ML estimates for known or invented materials (not calculations):

1. Zr2Te in C2/m, (001) surface: ML-RPBE DFT (RPBE) adsorption energy for O* -2.2 eV
2. Ta₄AuC₂ in No. 63, (130) slab: ML-RPBE DFT (RPBE) adsorption energy for H* -0.9 eV
3. Ti₂Ni₁₂P₇ in No. 174, (123̄1) slab: ML-BEEF-vdW, on RPBE's structures N adsorption energy (BEEF-vdW) -0.7 eV
4. KPd₂ in No. 194, (213̄0) slab: an ML model of the study of adsorption in HSE06+D4 (starting from r2SCAN's structures) ΔE_ads of H (HSE06-D4) -0.9 eV